Surrogate-model predictions

crystal	theory	remark	work of separation [J/m²]
film of hexagonal Pt<sub>2</sub>Si<sub>3</sub> (0001) on triclinic HfZrO<sub>4</sub> (101) [baddeleyite (-101)]	ML-r2SCAN+rVV10	this method failed a lab check: work of separation	1.67
film of hexagonal V<sub>2</sub>AlC (0001) on hexagonal MoC (11-20)	ML-r2SCAN+rVV10	-	5.88
film of cubic HoTe (100) on cubic LuPd (100)	ML-r2SCAN+rVV10	-	1.76
film of cubic Sc<sub>3</sub>InN (110) on orthorhombic Zn<sub>2</sub>SnO<sub>4</sub> (100) [spinel (110)]	ML-r2SCAN+rVV10	this method failed a lab check: work of separation	3.66
film of tetragonal PaAs<sub>2</sub> (001) on rhombohedral NiS (10-11)	ML-r2SCAN+rVV10	-	1.52
film of monoclinic Ta<sub>2</sub>O<sub>5</sub> (110) on α-GaF<sub>3</sub> (01-12)	ML-r2SCAN+rVV10	-	0.68
film of antifluorite Rh<sub>2</sub>P (100) on hexagonal SrPd<sub>5</sub> (0001)	ML-r2SCAN+rVV10	-	3.53
Fm-3m PtSn2(110) on R-3m NaLuS2(0001)	ML-r2SCAN+rVV10	this method failed a lab check: work of separation	0.43
film of cubic ScPd<sub>3</sub> (111) on cubic LaMg (110)	ML-r2SCAN+rVV10	-	2.78
film of hexagonal Zn (0001) on hexagonal Mg (10-10)	ML-r2SCAN+rVV10	-	1.32
Fm-3m Ir(100) on P63/mmc Ti2GaC(0001)	ML-r2SCAN+rVV10	-	6.97
film of hexagonal PtSn (10-10) on face-centered cubic Ni (111)	ML-r2SCAN+rVV10	-	2.68
WO<sub>3</sub> (010) (monoclinic tungsten trioxide type)–Ni (001) interface	ML-r2SCAN+rVV10	this method failed a lab check: a work of adhesion's change between two substrates	1.11
film of tetragonal V<sub>3</sub>B<sub>2</sub> (201) on L12 NbRh<sub>3</sub> (100)	ML-r2SCAN+rVV10	-	5.1
film of monoclinic ZnAs<sub>2</sub> (100) on matlockite-type CaHBr (001)	ML-r2SCAN+rVV10	-	0.25
film of monoclinic As<sub>2</sub>Se<sub>3</sub> (010) on cubic PbS (110)	ML-r2SCAN+rVV10	-	0.41
film of full-Heusler Co<sub>2</sub>MnAl (100) on cubic InP (110)	ML-r2SCAN+rVV10	this method failed a lab check: work of separation	2.41
R-3c Al2O3(0001) on R3m KNO3(11-20)	ML-r2SCAN+rVV10	-	1.04
film of CrB-type NiB (111) on orthorhombic ScSi (001)	ML-r2SCAN+rVV10	-	2.59
P42/mnm SnO2(100) on C2/m Sc2Si2O7(010)	ML-r2SCAN+rVV10	-	0.94
film of orthorhombic Cu<sub>3</sub>Ge (001) on full-Heusler Co<sub>2</sub>FeAl (100)	ML-r2SCAN+rVV10	-	3.66
P6/mmm LaCu2(10-11) on Fm-3m PtIn2(111)	ML-r2SCAN+rVV10	-	2.03
film of cubic LaRu<sub>2</sub> (111) on trigonal BaMg<sub>2</sub>Sb<sub>2</sub> (0001)	ML-r2SCAN+rVV10	this method failed a lab check: work of separation	1.91
film of tetragonal Ta<sub>5</sub>Si<sub>3</sub> (110) on CuAu-type NbIr (101)	ML-r2SCAN+rVV10	-	4.62
film of body-centered cubic Nb (110) on rhombohedral Pt<sub>2</sub>Te<sub>3</sub> (0001)	ML-r2SCAN+rVV10	-	2.02
film of cubic pyrochlore Ca<sub>2</sub>Nb<sub>2</sub>O<sub>7</sub> (110) on cubic GaP (110)	ML-r2SCAN+rVV10	-	0.76
film of cubic CsAu (100) on tetragonal Si<sub>3</sub>Ge (210) [diamond structure (310)]	ML-r2SCAN+rVV10	-	1.38
film of rhombohedral Sr<sub>3</sub>P<sub>2</sub>O<sub>8</sub> (0001) on trigonal MgO<sub>2</sub>H<sub>2</sub> (0001)	ML-r2SCAN+rVV10	-	1.02
film of cubic YbHg (111) on hexagonal Sc<sub>5</sub>Si<sub>3</sub> (0001)	ML-r2SCAN+rVV10	-	2.1
film of hexagonal Ti<sub>2</sub>AlC (0001) on tetragonal NiSi<sub>3</sub>P<sub>4</sub> (102)	ML-r2SCAN+rVV10	this method failed a lab check: work of separation	3.71
film of rhombohedral Pd<sub>20</sub>Te<sub>7</sub> (11-20) on thortveitite-type Lu<sub>2</sub>Si<sub>2</sub>O<sub>7</sub> (110)	ML-r2SCAN+rVV10	this method failed a lab check: work of separation	0.78
Im-3m W(110) on I4/mcm Hf2Si(101)	ML-r2SCAN+rVV10	-	4.26